# Machine-learning estimates for possibly hypothetical materials

Calculations on amorphous Al0.61Si0.39O0.778N0.611 with ML-r2SCAN (remark: a learned potential made the glass) yield a static k value of 8.5.